Estimated by a model fitted to DFT

Sc(0001) in contact with Pd-terminated PdCoO2(0001) by estimated r2SCAN+rVV10 (remark: this method has passed no lab check, and failed one on pairs that react) => work of separation 5.83 J/m²